Q: What does ML-r2SCAN with hybrid band edges give for the GaN/a-Sr0.8Ti0.2O1.2 interface (remark: a learned potential made the glass; this method failed a lab check)?
A: The electron barrier is 1.54 eV.

Task: estimate the ML-DFT-r2SCAN result for a film of CoGa3 on InAlP2(110).
Answer: interface energy 0.85 J/m²

Task: estimate the ML-r2SCAN on a learned potential's paths result for Cd migration by the interstitial mechanism in CaCd2O3 (R-3m) (charge: 2, path: the easiest).
Answer: migration barrier 0.28 eV

Q: What does ML-DFT-r2SCAN give for TmScSb2O8 (P1) (remark: 4f levels left out)?
A: The predicted band gap is 3.17 eV.

Task: estimate the ML-DFT-r2SCAN result for the (0001) face of CrZn8Ga intermetallic (P-6m2).
Answer: work function 4.29 eV

Task: estimate the ML-r2SCAN+rVV10 result for B9H13N3OSSn (P2_1).
Answer: hole mass 5.9 m_e

Q: What does ML-DFT-r2SCAN give for the (01-1) face of Zn2Cu5PtAu8 intermetallic (P1)?
A: The work function is 4.95 eV.

Task: estimate the ML-r2SCAN+rVV10 result for Al18Bi6SbTe9As2 (P2/m).
Answer: formation energy -0.27 eV per atom

Q: What does ML-DFT-r2SCAN give for the neutral V_N defect in LiTiN2 (lithium titanium nitride) (P4/mmm) (N-rich limit)?
A: The formation energy is -0.74 eV.

Task: estimate the ML-r2SCAN+rVV10 result for Ge4Sb4Se11S (P63/mmc).
Answer: predicted band gap 0.46 eV

Task: estimate the ML-r2SCAN+rVV10 result for CoAl(110) on CaCO3(10−14) (remark: this method failed a lab check).
Answer: work of separation 0.62 J/m²

Task: estimate the ML-HSE06 + SOC result for the ZnxCd1−xSe (x = 0.5625)/Al0.3125Ga0.6875As0.9375Sb0.0625 interface on InP(001) (remark: this method failed a lab check).
Answer: electron barrier from the first layer into the second 0.25 eV